ML estimates (not first-principles results)

When the anti-CdI2-type Nb2C(0001)/RuAl(110) interface is calculated with ML-r2SCAN+rVV10 (remark: this method failed a lab check), the reversible work per unit area to separate the interface into two free surfaces is 5.11 J m⁻².

When the Ge/In0.0625Al0.9375P interface on InP(001) is calculated with ML-HSE06 with spin–orbit coupling (remark: this method failed a lab check), the valence band step from In0.0625Al0.9375P to Ge is 1.28 eV.